Surrogate-model predictions

Crystal; Theory; Remark; Work of separation [J/m²]
Pnma NiGe(001) on a Fm-3m Rb2PtCl6(100) substrate; ML-predicted r2SCAN+rVV10; this method failed a lab check: work of separation; 0.3
F-43m NiMnSb(100) on a Pm-3m ScAl3(111) substrate; ML-predicted r2SCAN+rVV10; -; 2.9
interface between Pb(001) and AlN(10−10); ML-predicted r2SCAN+rVV10; this method failed its lab check; 0.9
Fm-3m YSb(100) on I-42m Zr3GeO8(001); ML-predicted r2SCAN+rVV10; this method failed a lab check: work of separation; 1.1
Pm-3m NdZn(110) on a Pnma Nb2C(100) substrate; ML-predicted r2SCAN+rVV10; -; 3
Pnnm Zr2Se(100) on a Pm-3m LaZn(110) substrate; ML-predicted r2SCAN+rVV10; -; 1.6
P21/c Pd7Se2(001) on a Fm-3m Fe3Si(110) substrate; ML-predicted r2SCAN+rVV10; -; 3.2
P21/m TiS3(10-1) on an Imma Ca3GeO(121) substrate; ML-predicted r2SCAN+rVV10; -; 1.6
P212121 Ag2SiO3(001) on a Fm-3m Na2Se(110) substrate; ML-predicted r2SCAN+rVV10; -; 1.5
P4/nmm BaHfN2(001) on P4/nmm LaSF(101); ML-predicted r2SCAN+rVV10; -; 0.7
P63/mcm Zr5Ge3(10-10) on a Fm-3m Ca(110) substrate; ML-predicted r2SCAN+rVV10; -; 1.8
P4bm Ba2TiSi2O8(100) on a R-3m CdCl2(0001) substrate; ML-predicted r2SCAN+rVV10; -; 0.4
Fm-3m YP(100) on an I4/mcm Co2B(101) substrate; ML-predicted r2SCAN+rVV10; -; 2.6
C2/c V2Se9(110) on an I4/mmm SnF4(001) substrate; ML-predicted r2SCAN+rVV10; -; 0.2
Fd-3m LiGa(110) on a Cmce Ga(111) substrate; ML-predicted r2SCAN+rVV10; -; 1.5
Pm-3m BaMoO3(110) on an Immm Nb3B4(001) substrate; ML-predicted r2SCAN+rVV10; -; 2.8
Li(110) on Si-ended V3Si(111) (A15 structure); ML-predicted r2SCAN+rVV10; this method has passed no lab check, and failed one on pairs that react; 2.1
I-4 ZnGa2Se4(100) on Fm-3m NaCl(100); ML-predicted r2SCAN+rVV10; -; 0.2
Fd-3m LiGa(110) on a Fd-3m LaNi2(110) substrate; ML-predicted r2SCAN+rVV10; -; 2.2
Fd-3m ZrW2(110) on a F-43m LiAlGe(110) substrate; ML-predicted r2SCAN+rVV10; this method failed a lab check: work of separation; 2.9
Fm-3m LaS(100) on a Pnma ZrPtGe(001) substrate; ML-predicted r2SCAN+rVV10; -; 2.1
I-42d CuInSe2(110) on a C2/c ZrMo2O8(001) substrate; ML-predicted r2SCAN+rVV10; -; 0.5
P6/mmm YCo5(10-10) on a Pmn21 Cu2HgSiS4(010) substrate; ML-predicted r2SCAN+rVV10; this method failed a lab check: work of separation; 1.7
interface between Ca(001) and YF3(111); ML-predicted r2SCAN+rVV10; this method failed a lab check: a work of adhesion's change between two substrates; 1